Estimates, from a fitted model

Table. ML-estimated formation enthalpy [eV/atom].
CdRb2I4 is -1.3
ZnDy2SrO5 is -3.3
Ta2C0.7Si0.3 is -0.61
Zn3In2Se6 is -0.75
AgSe2 is -0.08
KBrO2F2 is -1.1
Tl3Au2 is -0.08
copper diiodide is -0.23
In3Ce5 is -0.51
PtCd2Rb10Br18 is -1.6
antimony(V) fluoride (C2/m, #12) is -2.3
Sn4Be3 is 0.02
EuAgO2 is -2.2
Al4Cs2O7 is -3.1
Na2PtBr4 (P4/mmm) is -1.2
ErNaK2Cl6 is -2.4